crystal	space group	case	method	remark	result
hexagonal Al2O2Se	#194	-	ML-r²SCAN	-	isotopically pure average lattice thermal conductivity at 300 K (r2SCAN, BTE) 18 W m⁻¹ K⁻¹
MoN2	P63/mmc	Ni on N's site	ML-DD-RSH-CAM	further charges may be stable	transition level ε(+/0) measured from the VBM 0.2 eV
tetragonal ordered CdSn0.5Ge0.5P2	#82	aluminum at the tin position	ML-r2SCAN+rVV10 with HSE06 band edges	further charges may be stable	transition level ε(0/-) measured from the VBM 0.0 eV
hexagonal MgSn2	#194	-	ML-GGA-PBEsol	-	bulk modulus B0 45 GPa